# A fitted model's guesses for materials that may not exist

| Formula | Functional | Remark | Φ$_{Bn}$ [eV] |
|---|---|---|---|
| WGe$_{2}$ on BAs(110) | ML-r2SCAN with HSE06 band edges | this method failed a lab check | 1.47 |
| RhSi on 6H-SiC(0001) | ML-r2SCAN with HSE06 band edges | this method failed a lab check | 1.36 |
| MoAl$_{5}$ on CdS(10-10) | ML-r2SCAN with HSE06 band edges | this method failed a lab check | -0.02 |
| Ni$_{2}$Si on SiGe(100) | ML-r2SCAN with HSE06 band edges | this method failed a lab check | 0.71 |